Estimates for ideal, clean interfaces

Calculations on orthorhombic V$_{3}$B$_{4}$(001) covered by orthorhombic TiGe$_{2}$(111) with estimated r2SCAN+rVV10 yield a work of separation of 3.73 J/m².
Calculations on tetragonal Cu$_{2}$ZnSiTe$_{4}$(110) covered by hexagonal SrIn$_{2}$P$_{2}$(10-10) with estimated r2SCAN+rVV10 yield a work of separation of 0.54 J/m².
Calculations on perovskite KTaO$_{3}$(110) covered by cubic ZnS(110) with estimated r2SCAN+rVV10 yield a work of separation of 0.98 J/m².
With estimated r2SCAN+rVV10, we obtain for body-centered cubic Nb(111) covered by cubic ScPd$_{3}$(100) a work of separation of 3.71 J/m².
With estimated r2SCAN+rVV10, we obtain for P-6m2 NbN(10-11) on Fm-3m PbTe(110) (remark: this method failed a lab check: work of separation) a work of separation of 1.78 J/m².
Calculations on Pm-3m NdZn(110) on Fm-3m Ag(100) with estimated r2SCAN+rVV10 yield a work of separation of 2.09 J/m².
Calculations on tetragonal Cu$_{2}$WS$_{4}$(001) covered by orthorhombic ScGe$_{2}$(001) with estimated r2SCAN+rVV10 (remark: this method failed a lab check: work of separation) yield a work of separation of 0.51 J/m².
With estimated r2SCAN+rVV10, we obtain for Tl(0001) in contact with rutile-type GeO$_{2}$(100) (remark: this method failed a lab check: a work of adhesion's change between two substrates) a work of separation of 0.58 J/m².
With estimated r2SCAN+rVV10, we obtain for γ-Mg$_{2}$GeO$_{4}$(110) covered by zinc-blende AgI(110) a work of separation of 0.58 J/m².
Calculations on tetragonal Hf$_{2}$Si(211) covered by cubic LuS(100) with estimated r2SCAN+rVV10 yield a work of separation of 1.79 J/m².
Calculations on Ce(111) in contact with Li$_{2}$O(111) with estimated r2SCAN+rVV10 (remark: this method failed a lab check: a work of adhesion's change between two substrates) yield a work of separation of 0.68 J/m².
With estimated r2SCAN+rVV10, we obtain for orthorhombic GaO$_{2}$H(100) covered by cubic NbN(100) (remark: this method failed a lab check: work of separation) a work of separation of 0.91 J/m².
With estimated r2SCAN+rVV10, we obtain for cubic YNiBi(100) covered by trigonal PtSe$_{2}$(0001) (remark: this method failed a lab check: work of separation) a work of separation of 1.1 J/m².
With estimated r2SCAN+rVV10, we obtain for cubic LaRh$_{2}$(100) covered by CsCl-type ErMg(100) a work of separation of 3.36 J/m².
With estimated r2SCAN+rVV10, we obtain for Im-3m K(111) on F-43m GaP(111)B (remark: this method failed a lab check: work of separation) a work of separation of 1.47 J/m².
Calculations on face-centered cubic Ag(111) covered by A15 W(110) with estimated r2SCAN+rVV10 yield a work of separation of 3.16 J/m².